Surrogate-model predictions

With ML-estimated r2SCAN+rVV10, we obtain for CsAgO(100) grown on Cu<sub>2</sub>HgSiS<sub>4</sub>(110) an interfacial work of separation of 0.56 J m-2. Calculations on titanium disilicide (111) (Fddd) grown on PtAl(100) with ML-estimated r2SCAN+rVV10 yield an interfacial work of separation of 2.61 J m-2. With ML-estimated r2SCAN+rVV10, we obtain for barium peroxide (001) grown on CZTS(100) an interfacial work of separation of 0.33 J m-2. Calculations on MgAg(100) grown on iron rhodium (100) with ML-estimated r2SCAN+rVV10 yield an interfacial work of separation of 2.9 J m-2. With ML-estimated r2SCAN+rVV10, we obtain for copper disulfide (110) grown on lanthanum copper oxysulfide (102) (remark: this method failed a lab check: work of separation) an interfacial work of separation of 0.78 J m-2. Calculations on P63/mmc V2AlC(0001) on Immm Rb2PtS2(001) with ML-estimated r2SCAN+rVV10 (remark: this method failed a lab check: work of separation) yield an interfacial work of separation of 0.58 J m-2. Calculations on scandium monogermanide (001) grown on hexagonal zinc sulfide (10-10) with ML-estimated r2SCAN+rVV10 (remark: this method failed a lab check: work of separation) yield an interfacial work of separation of 0.94 J m-2. With ML-estimated r2SCAN+rVV10, we obtain for Fm-3m Ir(110) on P213 RuSi(110) (remark: this method failed a lab check: work of separation) an interfacial work of separation of 5 J m-2.